ML estimates for materials that may not exist

Task: estimate the ML-r2SCAN+rVV10 with HSE06 band edges result for a SrGa4(101)/ZnSnP2(110) stack (remark: this method failed a lab check).
Answer: electron barrier height 0.9 eV

Q: What does ML-r2SCAN+rVV10 with HSE06 band edges give for an Ag(111)/PbS(100) stack (remark: this method failed a lab check)?
A: The electron barrier height is -0.2 eV.

Q: What does ML-r2SCAN+rVV10 with HSE06 band edges give for a TaB2(10-12)/PrOBr(001) stack (remark: this method failed a lab check; 4f levels left out)?
A: The electron barrier height is 1.2 eV.

Task: estimate the ML-r2SCAN+rVV10 with HSE06 band edges result for Pm-3m ErMg(110) on P-4m2 CdZnTe2(100) [zincblende (110)] (remark: this method failed a lab check; 4f levels left out).
Answer: electron barrier height 0.3 eV

Task: estimate the ML-r2SCAN+rVV10 with HSE06 band edges result for a Mo(100)/LaAsTe(101) stack (remark: this method failed a lab check).
Answer: electron barrier height 0.2 eV

Q: What does ML-r2SCAN+rVV10 with HSE06 band edges give for a TiRe(110)/cubic HfO2(111) stack (remark: this method failed a lab check)?
A: The electron barrier height is 1.7 eV.

Q: What does ML-r2SCAN+rVV10 with HSE06 band edges give for a TiC(100)/NaLuS2(0001) stack (remark: this method failed a lab check)?
A: The electron barrier height is 2.8 eV.

Task: estimate the ML-r2SCAN+rVV10 with HSE06 band edges result for a Mo2N(001)/KMgF3(100) stack, coincidence cell 2 (remark: this method failed a lab check).
Answer: electron barrier height 3.0 eV

Task: estimate the ML-r2SCAN+rVV10 with HSE06 band edges result for an Au(111)/MgSnAs2(101) (I-42d) stack (remark: this method failed a lab check).
Answer: electron barrier height 0.6 eV

Q: What does ML-r2SCAN+rVV10 with HSE06 band edges give for a FeRh(110)/AlN(10-10) stack (remark: this method failed a lab check)?
A: The electron barrier height is 3.1 eV.

Q: What does ML-r2SCAN+rVV10 with HSE06 band edges give for a Pt2Si3(0001)/triclinic HfZrO4(101) [baddeleyite (-101)] stack (remark: this method failed a lab check)?
A: The electron barrier height is 1.3 eV.

Q: What does ML-r2SCAN+rVV10 with HSE06 band edges give for a K(100)/cubic C(100) stack (remark: this method failed a lab check)?
A: The electron barrier height is 3.8 eV.

Task: estimate the ML-r2SCAN+rVV10 with HSE06 band edges result for an InTe(110)/InGaAs2(001) [zincblende (100)] stack (remark: this method failed a lab check).
Answer: electron barrier height 0.3 eV

Q: What does ML-r2SCAN+rVV10 with HSE06 band edges give for Pm-3m SrHg(111) on R-3m KLaS2(10-14), fit 4 (remark: this method failed a lab check)?
A: The electron barrier height is 0.5 eV.

Task: estimate the ML-r2SCAN+rVV10 with HSE06 band edges result for a MoP(10-10)/As2S3(010) stack (remark: this method failed a lab check).
Answer: electron barrier height 1.3 eV

Task: estimate the ML-r2SCAN+rVV10 with HSE06 band edges result for Pm-3m PrHg(100) on F-43m BeTe(110) (remark: this method failed a lab check; 4f levels left out).
Answer: electron barrier height 1.0 eV

Q: What does ML-r2SCAN+rVV10 with HSE06 band edges give for a Pt3Te4(0001)/AgInTe2(001) stack (remark: this method failed a lab check)?
A: The electron barrier height is 0.3 eV.

Q: What does ML-r2SCAN+rVV10 with HSE06 band edges give for a Ni3Si(100)/SrO(100) stack (remark: this method failed a lab check)?
A: The electron barrier height is 1.7 eV.

Q: What does ML-r2SCAN+rVV10 with HSE06 band edges give for a Nb(110)/TiS2(0001) stack (remark: this method failed a lab check)?
A: The electron barrier height is 0.2 eV.

Task: estimate the ML-r2SCAN+rVV10 with HSE06 band edges result for a ZrC(100)/rhombohedral LaAlO3(01-12) stack, coincidence cell 3 (remark: this method failed a lab check).
Answer: electron barrier height 2.4 eV

Task: estimate the ML-r2SCAN+rVV10 with HSE06 band edges result for Fm-3m ZrN(100) on Fm-3m Mg2Ge(110) (remark: this method failed a lab check).
Answer: electron barrier height 0.1 eV

Q: What does ML-r2SCAN+rVV10 with HSE06 band edges give for a HfTe3(001)/Ge(111) stack (remark: this method failed a lab check)?
A: The electron barrier height is 0.6 eV.

Q: What does ML-r2SCAN+rVV10 with HSE06 band edges give for a NbIr(100)/K2PtS2(011) stack (remark: this method failed a lab check)?
A: The electron barrier height is 0.4 eV.

Task: estimate the ML-r2SCAN+rVV10 with HSE06 band edges result for a Ti3AlC(100)/GdScO3(001) stack (remark: this method failed a lab check; 4f levels left out).
Answer: electron barrier height 2.3 eV

Q: What does ML-r2SCAN+rVV10 with HSE06 band edges give for a Ti(10-10)/CaZn2P2(0001) stack (remark: this method failed a lab check)?
A: The electron barrier height is 0.7 eV.

Task: estimate the ML-r2SCAN+rVV10 with HSE06 band edges result for a Ti(10-10)/AgCd2GaS4(100) stack (remark: this method failed a lab check).
Answer: electron barrier height 0.2 eV

Task: estimate the ML-r2SCAN+rVV10 with HSE06 band edges result for I4/mcm Nb5Ge3(211) on R-3m GeSb2Te4(0001) (remark: this method failed a lab check).
Answer: electron barrier height 0.0 eV

Task: estimate the ML-r2SCAN+rVV10 with HSE06 band edges result for a TaO2(110)/cubic ZnS(110) stack (remark: this method failed a lab check).
Answer: electron barrier height 0.9 eV

Task: estimate the ML-r2SCAN+rVV10 with HSE06 band edges result for a ZrSi2(010)/Cs2O(0001) stack (remark: this method failed a lab check).
Answer: electron barrier height 1.7 eV

Q: What does ML-r2SCAN+rVV10 with HSE06 band edges give for a ThTe(110)/NaBr(100) stack (remark: this method failed a lab check)?
A: The electron barrier height is 0.7 eV.

Q: What does ML-r2SCAN+rVV10 with HSE06 band edges give for a Hf(10-10)/Sr2ZnN2(001) stack (remark: this method failed a lab check)?
A: The electron barrier height is 0.3 eV.

Q: What does ML-r2SCAN+rVV10 with HSE06 band edges give for a RhTe(10-10)/CaNb2O6(010) stack, coincidence cell 2 (remark: this method failed a lab check)?
A: The electron barrier height is 1.8 eV.